These calculated values have been blurred a little, so none is exact.

For the pair binding energy (Fermi level at the host's own trapped hole's level, > 0 is attractive) of Al on Hf's site next to Al on Hf's site in HfO2 (Pca21) (remark: the host may rearrange around Al_Hf–Al_Hf(0); the host may rearrange around Al_Hf(+1)), approximate HSE06 yields about 1.22 eV.
The pair binding energy (Mg_Al⁻ + Ti_Al⁺ -> (Mg_Al-Ti_Al)⁰, > 0 is attractive) obtained with approximate r2SCAN for the (Ti_Al–Mg_Al) defect complex in corundum (Al2O3) is 0.7 eV.
We consider Ga on Zn's site next to interstitial H in InGaZnO4 (P2/m, an ordered alloy), for which the approximate r2SCAN pair binding energy (Ga_Zn⁺ + H_i⁺ -> (Ga_Zn-H_i)²⁺, > 0 is attractive) is -0.41 eV.
For the (Si_Al–Hf_Al) defect complex in rhombohedral perovskite LaAlO3, the pair binding energy (Fermi level at the conduction band minimum, > 0 is attractive) at the approximate HSE06 level of theory is 0.03 eV.
We consider the (Mg_Ti–Al_Ti) defect complex in rutile TiO2 (remark: sensitive to the host's soft mode), for which the approximate HSE06 pair binding energy (Fermi level in the middle of the gap, > 0 is attractive) is 0.02 eV.
System: Ga on Sn's site next to N on O's site in α-SnO (P4/nmm); functional: approximate HSE06; pair binding energy (Fermi level at the conduction band minimum, > 0 is attractive): -0.22 eV.
System: N on O's site next to Ta on Hf's site in HfO2 (Pca21) (remark: some electrons of N_O–Ta_Hf(-5) may be the host's own; N_O–Ta_Hf(-5) may not be converged; some electrons of Ta_Hf(-4) may be the host's own); functional: approximate HSE06; pair binding energy (N_O⁻ + Ta_Hf⁴⁻ -> (N_O-Ta_Hf)⁵⁻, > 0 is attractive): -0.59 eV.
With the approximate PBE0 functional, the pair binding energy (N_O³⁺ + V_O²⁺ -> (N_O-V_O)⁵⁺, > 0 is attractive) for the (V_O–N_O) defect complex in HfZrO4 (No. 7, ordered alloy phase) (remark: N_O–v_O(+5) may not be converged; a level of N_O–v_O may be missing) works out to about -0.17 eV.
Here the pair binding energy (Se_P⁺ + Zn_In⁻ -> (Se_P-Zn_In)⁰, > 0 is attractive) for the (Zn_In–Se_P) defect complex in InP is given by approximate HSE06 as 0.5 eV.
Based on approximate r2SCAN, the pair binding energy (Cl_O³⁺ + F_O⁺ -> (Cl_O-F_O)⁴⁺, > 0 is attractive) for the (F_O–Cl_O) defect complex in monoclinic ZrO2 (remark: the host may rearrange around Cl_O(+3)) is estimated at about -0.31 eV.
Estimated pair binding energy (Re_W⁺ + V_W²⁻ -> (Re_W-V_W)⁻, > 0 is attractive) for the (V_W–Re_W) defect complex in 2H-WSe2 (remark: the donor level of Re_W is probably too deep) (approximate r2SCAN): about 1.09 eV.
System: the (Zn_Al–C_Al) defect complex in sapphire (Al2O3); functional: approximate PBE0; pair binding energy (C_Al²⁺ + Zn_Al⁺ -> (C_Al-Zn_Al)³⁺, > 0 is attractive): about 0.2 eV.
Modelling the (V_O–Sr_Hf) defect complex in ferroelectric orthorhombic HfO2 with approximate PBE0, one finds that the pair binding energy (Sr_Hf²⁻ + V_O⁺ -> (Sr_Hf-V_O)⁻, > 0 is attractive) is 1.57 eV.
The pair binding energy (V_Ca²⁻ + V_Ca⁻ -> (V_Ca-V_Ca)³⁻, > 0 is attractive) obtained with approximate PBE0 for the (V_Ca–V_Ca) defect complex in alpha-CaF2 (remark: v_Ca–v_Ca(-3) may not be converged) is about -0.46 eV.
If approximate HSE06 is used for Be on Al's site next to a vacancy of Al in wurtzite AlN (P63mc) (remark: Be_Al–v_Al can rearrange into a lower defect; v_Al can rearrange into a lower defect), the resulting pair binding energy (Be_Al⁻ + V_Al²⁻ -> (Be_Al-V_Al)³⁻, > 0 is attractive) is about -0.30 eV.
Going by approximate r2SCAN, the pair binding energy (La_Hf⁰ + H_i⁺ -> (La_Hf-H_i)⁺, > 0 is attractive) for the (H_i–La_Hf) defect complex in HfO2 (No. 29) should be about 0.29 eV.
For the pair binding energy (Mo_In²⁺ + N_O⁻ -> (Mo_In-N_O)⁺, > 0 is attractive) for Mo on In's site next to N on O's site in bixbyite In2O3 (Ia-3), the approximate r2SCAN value is 2.0 eV.
